Estimates for ideal, clean interfaces

[ML-r2SCAN+rVV10] TeO3(01-12) [R-3c] on a K2PdCl4(001) [P4/mmm] substrate: interfacial work of separation = 0.57 J/m^2
[ML-r2SCAN+rVV10] C2/m AlNbO4(001) on P4/nmm LaOBr(001): interfacial work of separation = 0.26 J/m^2
[ML-r2SCAN+rVV10] CuAu(101)/rock salt-type KBr(110) (remark: this method failed a lab check: a work of adhesion's change between two substrates): interfacial work of separation = 0.52 J/m^2
[ML-r2SCAN+rVV10] ThSiO4(110) [I41/amd] on a Bi2MgO6(100) [P42/mnm] substrate: interfacial work of separation = 2.13 J/m^2
[ML-r2SCAN+rVV10] P63/mcm Nb5N6(0001) on P-31c Ti3O(0001): interfacial work of separation = 3.31 J/m^2
[ML-r2SCAN+rVV10] Fm-3m LaSb(100) on I4/mmm MoSi2(101): interfacial work of separation = 1.62 J/m^2
[ML-r2SCAN+rVV10] V2C(110) [Pbcn] on a BaF2(110) [Fm-3m] substrate (remark: this method failed a lab check: work of separation): interfacial work of separation = 1.28 J/m^2
[ML-r2SCAN+rVV10] NiAl(110) [Pm-3m] on a CdO(100) [Fm-3m] substrate (remark: this method failed a lab check: work of separation): interfacial work of separation = 1.4 J/m^2
[ML-r2SCAN+rVV10] NdCd(100) [Pm-3m] on a C(110) [Fd-3m] substrate (remark: this method failed a lab check: work of separation): interfacial work of separation = 3.76 J/m^2
[ML-r2SCAN+rVV10] TaSb2(10-1) [C2/m] on a Ti4O5(101) [I4/m] substrate: interfacial work of separation = 2.03 J/m^2
[ML-r2SCAN+rVV10] PtGe(001) [Pnma] on a Co(10-11) [P63/mmc] substrate: interfacial work of separation = 3.05 J/m^2
[ML-r2SCAN+rVV10] Ti(10-10) [P63/mmc] on a Ti2GaN(0001) [P63/mmc] substrate: interfacial work of separation = 4.53 J/m^2
[ML-r2SCAN+rVV10] Ti8Se3(20-1) [C2/m] on an Al(110) [Fm-3m] substrate: interfacial work of separation = 3.52 J/m^2
[ML-r2SCAN+rVV10] Zr3Al3C5(0001) [P63/mmc] on a La(0001) [P63/mmc] substrate: interfacial work of separation = 2.2 J/m^2
[ML-r2SCAN+rVV10] ZnSnSb2(110) [I-42d] on a TiS2(0001) [P-3m1] substrate: interfacial work of separation = 0.35 J/m^2
[ML-r2SCAN+rVV10] HfW2(111) [Fd-3m] on a HfH2(101) [I4/mmm] substrate: interfacial work of separation = 4.09 J/m^2
[ML-r2SCAN+rVV10] La(0001) [P63/mmc] on a Sc2C(01-11) [P-3m1] substrate: interfacial work of separation = 1.82 J/m^2
[ML-r2SCAN+rVV10] Ho(0001) [P63/mmc] on a Li2CeP2(0001) [P-3m1] substrate (remark: this method failed a lab check: work of separation): interfacial work of separation = 1.71 J/m^2
[ML-r2SCAN+rVV10] ScGe(010) [Cmcm] on a KN3(001) [I4/mcm] substrate (remark: this method failed a lab check: work of separation): interfacial work of separation = 0.71 J/m^2
[ML-r2SCAN+rVV10] Fm-3m Au(111) on P63/mmc Zr(10-10): interfacial work of separation = 3.8 J/m^2
[ML-r2SCAN+rVV10] HoMg(100) [Pm-3m] on a Li(100) [Im-3m] substrate: interfacial work of separation = 1.32 J/m^2
[ML-r2SCAN+rVV10] LiTl(110) [Pm-3m] on a Ba2ZnAs2(010) [Ibam] substrate (remark: this method failed a lab check: work of separation): interfacial work of separation = 0.65 J/m^2
[ML-r2SCAN+rVV10] Sr2Si(001) [Pnma] on a PtS2(0001) [P-3m1] substrate: interfacial work of separation = 1.07 J/m^2
[ML-r2SCAN+rVV10] HfTe2(0001) [P-3m1] on a HfZrO4(101) [P-1] [baddeleyite (-101)] substrate (remark: this method failed a lab check: work of separation): interfacial work of separation = 0.43 J/m^2